Machine-learning estimates, not calculations

ML-r²SCAN+rVV10 predicts that a film of Pd(110) (Fm3̄m) on ZnS(0001)B (P6₃mc) (remark: this method failed a lab check: work of separation) has a work per unit area to separate the interface into two free surfaces of 1.69 J/m^2.

ML-r²SCAN+rVV10 predicts that a film of B(011̄2) (R3̄m) on TbN(100) (Fm3̄m) has a work per unit area to separate the interface into two free surfaces of 3.39 J/m^2.

ML-r²SCAN+rVV10 gives P4/mmm MnAl(001) on Cmcm HfGe2(010) a work per unit area to separate the interface into two free surfaces of 3.32 J/m^2.

ML-r²SCAN+rVV10 predicts that P-3m1 Ag2BaS2(0001) on Fm-3m ZrO2(110) has a work per unit area to separate the interface into two free surfaces of 0.98 J/m^2.

ML-r²SCAN+rVV10 gives a film of TiO(201̄) (C2/m) on TmMg(110) (Pm3̄m) a work per unit area to separate the interface into two free surfaces of 2.29 J/m^2.

ML-r²SCAN+rVV10 predicts that Os(0001) on MgTiO3(0001) (ilmenite structure) (remark: this method failed a lab check: a work of adhesion's change between two substrates) has a reversible work per unit area to separate the interface into two free surfaces of 0.91 J/m^2.

ML-r²SCAN+rVV10 gives a film of Co₂B(101) (I4/mcm) on Al(100) (Fm3̄m) a work per unit area to separate the interface into two free surfaces of 4.22 J/m^2.

ML-r²SCAN+rVV10 gives a film of V₃B₂(110) (P4/mbm) on ScNi₂(111) (Fd3̄m) a work per unit area to separate the interface into two free surfaces of 5.06 J/m^2.

ML-r²SCAN+rVV10 predicts that a film of MgAg(100) (Pm3̄m) on HfSiS(001) (P4/nmm) has a work per unit area to separate the interface into two free surfaces of 0.95 J/m^2.

ML-r²SCAN+rVV10 predicts that a film of HfW₂(111) (Fd3̄m) on TlSbTe₂(011̄2) (R3̄m) (remark: this method failed a lab check: work of separation) has a work per unit area to separate the interface into two free surfaces of 2.95 J/m^2.

ML-r²SCAN+rVV10 predicts that C2/m Ni3Sn4(001) on Pa-3 PdAs2(100) has a work per unit area to separate the interface into two free surfaces of 1.64 J/m^2.

ML-r²SCAN+rVV10 gives a film of ZrNi₃(101̄0) (P6₃/mmc) on Pd(100) (Fm3̄m) a work per unit area to separate the interface into two free surfaces of 4.24 J/m^2.

ML-r²SCAN+rVV10 predicts that a film of WB(001) (I4₁/amd) on PbS(110) (Fm3̄m) (remark: this method failed a lab check: work of separation) has a work per unit area to separate the interface into two free surfaces of 1.22 J/m^2.

ML-r²SCAN+rVV10 gives a film of Rh(100) (Fm3̄m) on NbIr(100) (P4/mmm) a work per unit area to separate the interface into two free surfaces of 5.18 J/m^2.

ML-r²SCAN+rVV10 predicts that a film of ZrSiO₄(110) (I4₁/amd) on LiNbO₃(112̄0) (R3c) has a work per unit area to separate the interface into two free surfaces of 1.45 J/m^2.

ML-r²SCAN+rVV10 gives a film of V₂GaC(0001) (P6₃/mmc) on InTe(111) (Fm3̄m) a work per unit area to separate the interface into two free surfaces of 2.63 J/m^2.